Approximate values from a learned model for known or invented materials (not simulated directly)

With ML-r2SCAN, we obtain for the V_In× defect in Gd11In5O24 (C2) (In-rich growth conditions) a formation energy of 8.25 eV.

Calculations on the V_Sb defect in InGa4Sb5 (Imm2) with ML-DD-RSH-CAM (remark: further charges may be stable) yield a transition level above valence band (+1/0) of 0.33 eV.

Calculations on Rb2LiAsS4 (Pmn21) with ML-r2SCAN+rVV10 (remark: without LO-TO splitting) yield a highest zone-center phonon of 462 cm-1.

With an ML model of the study of adsorption in HSE06+D4 (starting from r2SCAN's structures), we obtain for the (221) surface of MgPd6In (Cmmm) an adsorption energy of OH by HSE06+D4 of 0.02 eV.